Surrogate-model predictions

## film of InNbO4(110) on TeO2(110)
estimated r²SCAN+rVV10 results
work per unit area to separate the interface into two free surfaces: 0.98 J/m^2